Machine-learning estimates, not calculations

Formula	Space group	System	Functional	Remark	Result
orthorhombic Si2N2O	-	Cd on Si's site next to Te on N's site	estimated HSE06	-	fixed-charge binding energy (q = +1) 2.67 eV
Al2O3	R-3c	Sb atom at an interstitial site in the +1 charge state, corundum	estimated HSE06	-	long-range migration barrier 2.18 eV
Si-I	-	Ga_Si-Cl_i pair	ML-estimated HSE06	-	reaction energy gain for Ga_Si(-1) + Cl_i(+1) → Ga_Si–Cl_i(0) 0.76 eV
cubic BN	-	Sc_B-Y_B pair	estimated HSE06	-	complex binding energy, Sc_B(0) + Y_B(+1) → Sc_B–Y_B(+1) 0.55 eV
wurtzite AlN	-	C on N's site next to Fe on Al's site	surrogate HSE06	-	binding energy (positive if they attract) (C_N(-1) + Fe_Al(0) → C_N–Fe_Al(-1)) 0.36 eV
rutile TiO2	-	Zn on Ti's site next to a vacancy of Ti	estimated HSE06	shallow levels aren't counted	energy of the -2/-6 transition below the conduction band bottom 2.14 eV
zinc-blende SiGe	F-43m	Au on Si's site next to Mg on Si's site, an ordered alloy	surrogate HSE06	-	binding energy at E_F = mid-gap 0.05 eV
monoclinic HfO2	P21/c	complex of Be on the Hf sublattice and Fe on the Hf sublattice at nearest-neighbour separation	ML-HSE06	-	binding energy (positive if they attract) (between neutral defects) 0.87 eV
monoclinic ZrO2	P21/c	Mg occupying one Zr site next to the K-on-Zr substitution	ML-predicted HSE06	-	binding energy (positive if they attract) (K_Zr(-3) + Mg_Zr(-2) → K_Zr–Mg_Zr(-5)) -0.64 eV
bixbyite Sc2O3	-	S on O's site next to interstitial F	ML-predicted HSE06	-	reaction energy gain for S_O(+2) + F_i(-1) → S_O–F_i(+1) 1.93 eV
zinc-blende ZnS	-	Na at an interstitial site directly beside interstitial Cr	ML-predicted HSE06	-	reaction energy gain for Cr_i(0) + Na_i(+1) → Cr_i–Na_i(+1) 0.28 eV
HfSiO4	I41/amd	sulfur at an oxygen site paired with a V_Hf vacancy	ML-estimated HSE06	-	binding energy, neutral complex from neutral partners 5.93 eV
3C-SiC	-	La_C-V_C pair in the +1 charge state	ML-HSE06	-	migration barrier 6.55 eV
alpha-quartz SiO2	P3221	N on O's site next to interstitial O	estimated HSE06	shallow levels aren't counted	ε(0/-1) − E_V 3.78 eV
wurtzite ZnO	P63mc	Ba occupying one Zn site as a nearest neighbour of Na at a site normally held by Zn	ML-predicted HSE06	-	energy gain upon Ba_Zn(0) + Na_Zn(-1) → Ba_Zn–Na_Zn(-1) 0.08 eV
zinc-blende AlAs	-	Ca_int in charge state +2	ML-estimated r2SCAN	-	migration enthalpy 1.56 eV
wurtzite GaN	P63mc	O on the N site next to interstitial Li	surrogate HSE06	shallow levels aren't counted	(+2/0) level measured from the valence band maximum 3.09 eV
GaInO$_4$Zn	P2/m, no. 10	interstitial vanadium diffusion, ordered crystalline, q=+2	ML-estimated r2SCAN	-	migration barrier 1.09 eV
bixbyite Y2O3	-	complex of substitutional Se on the O sublattice and interstitial Li	estimated HSE06	shallow levels aren't counted	position of the +1/0 level above the VBM 5.23 eV
C	Fd-3m	Ag_C bound to a nearest-neighbour C vacancy in the +2 charge state, diamond-cubic	estimated r2SCAN	-	migration enthalpy 7.95 eV
beta-Ga2O3	-	nearest-neighbour configuration of a single Li atom replacing Ga and P occupying one Ga site	estimated HSE06	shallow levels aren't counted	+1/0 charge-state transition energy above the VBM 1.04 eV
MgO	Fm-3m	substitutional oxygen on the magnesium sublattice beside substitutional boron on the magnesium sublattice	ML-estimated HSE06	shallow levels aren't counted	+3/+2 charge-state transition energy above the VBM 1.77 eV
ZnTe	-	-3 state of vacancy-assisted Ag on Zn sites (with V_Zn), zinc-blende	estimated r2SCAN	-	migration enthalpy 1.31 eV
HfZrO4	Pc	P at an O site beside Na in place of one Zr atom, an ordered alloy	estimated HSE06	shallow levels aren't counted	0/-2 thermodynamic level below the CBM 2.41 eV
β-Si3N4	-	complex of Nb substituting for Si and one Ta atom in place of a host Si atom at nearest-neighbour separation	surrogate HSE06	shallow levels aren't counted	transition level above valence band (-1/-2) 4.97 eV
CuAu-I ordered InGaAs2	-	W occupying one In site as a nearest neighbour of one B atom in place of a host Ga atom, an ordered alloy	estimated HSE06	-	complex binding energy for total charge +1 -0.03 eV
cubic CaF2	-	W on Ca's site next to a vacancy of F	ML-HSE06	shallow levels aren't counted	ε(0/-1) referenced to the valence band edge 7.81 eV
zinc-blende GaP	-	C at a Ga site paired with an O atom occupying a P site	ML-predicted HSE06	-	neutral complex dissociation energy 2.01 eV
bixbyite In2O3	Ia-3	interstitial Co atom as a nearest neighbour of substitutional Mo on the In site	estimated HSE06	shallow levels aren't counted	+5/+4 ionization level above the VBM 0.88 eV
hexagonal La2O3	-	As occupying one La site paired with the Zr-on-La substitution at nearest-neighbour distance	ML-HSE06	shallow levels aren't counted	ε(-1/-3) referenced to the valence band edge 4.33 eV
zinc-blende InP	-	O_P-V_P pair	ML-estimated HSE06	-	binding energy (positive if they attract) (O_P(+1) + v_P(-1) → O_P–v_P(0)) 0.83 eV